* crystalline Cu gate on a-ZrO2: ML-r2SCAN (remark: a learned potential made the glass) unrelaxed work of separation 0.8 J/m²
* hexagonal TaZn4Sb4W6 (P6_3/mmc, no. 194): ML-r2SCAN bulk modulus 150 GPa